To the reader: each result here is what a machine-learned model estimates the named functional would give, not a calculation or measurement. Some random noise has been added.

The predicted pairing energy (isolated neutral defects minus neutral pair, positive if bound) for a defect pair in HfSiO4 (I41/amd) with a single Cu interstitial next to an interstitial Au atom, using surrogate HSE06, is 3.1 eV.
If you need the defect-pair binding energy for a pair of adjacent defects in rhombohedral LaAlO3 comprising an extra C atom between lattice sites and Si substituting for O (remark: all defects neutral), surrogate HSE06 gives about 3.1 eV.
Applied to a complex of Br on the Ge sublattice and a substitutional P atom at nearest-neighbour separation in Ge (Fd-3m), surrogate HSE06 gives the neutral binding energy (referenced to the two isolated neutral defects, positive if pairing is favoured) as 2.0 eV.
Going by surrogate r2SCAN, the bulk-to-interface segregation energy for substitutional Sn at the buried interface of Hf2Ni (relaxed from COD 1524523)-covered Ge(001) (remark: an idealized interface) should be about -0.3 eV.
When substitutional Sb at the Si(111) face beneath a layer of NbGe2 (remark: an idealized interface) is treated with surrogate r2SCAN, the best-site segregation energy is -1.4 eV.
Note that the surrogate HSE06 defect-pair binding energy for CdTe (F-43m) containing the Fe interstitial and the Na interstitial as nearest neighbours (remark: all defects neutral) is 0.66 eV.
[surrogate r2SCAN] The bulk-to-interface transfer energy (dopant energy at the best interface site minus that in the semiconductor) for an extra Pd atom between lattice sites at the interface of Si(001) with an overlayer of amorphous Y0.8Sr0.2O1.4 (remark: an idealized interface; a learned potential made the glass) is -0.2 eV.
The entry for the K(110)-on-wurtzite-type GaN(10-10) interface carrying 5.7e14 atoms/cm² of Zr (remark: this method failed its lab check) records the surrogate r2SCAN+rVV10 relaxed work of adhesion as 0.9 J/m2.
